To the reader: each result here is what a machine-learned model estimates the named functional would give, not a calculation or measurement. Some random noise has been added.

With ML-predicted DFT (r2SCAN), the bulk-to-interface transfer energy (dopant energy at the best interface site minus that in the semiconductor) for the Pt₂Si/SiGe(001) heterointerface hosting an extra C atom between lattice sites (remark: an idealized interface) is 0.0 eV.
The ML-predicted DFT (r2SCAN) value of the interfacial segregation energy for the Hf_i defect at the interface between Y₃Ge₅ and Si(111) (remark: an idealized interface) is -0.5 eV.
Our ML-predicted DFT (r2SCAN) estimate of the segregation energy per atom (most stable interface position minus a position inside the semiconductor) for the Zn_i defect at the Ge(001) face beneath a layer of Tl (remark: an idealized interface) is about -1.8 eV.
The segregation energy (negative when the best interface site is more stable than a site inside the semiconductor) obtained with ML-predicted DFT (r2SCAN) for Mg occupying one Si site at the interface of NbIr on SiGe(001) (remark: an idealized interface) is -2.22 eV.
This section concerns an interface between TiSi and SiGe(110) containing B on the Si sublattice (remark: an idealized interface), whose interface segregation energy (lowest-energy interface site minus semiconductor bulk site) in ML-predicted DFT (r2SCAN) is -1.49 eV.
